Predictions of a model fitted to DFT (not first-principles results):

## AuSn2Te (R-3m)
ML-r2SCAN+rVV10 results
E_form: -0.12 eV per atom

## Ta4Cu9Ag7Se12S6 (R3m)
ML-r2SCAN+rVV10 results
electron band mass: 0.97 m_e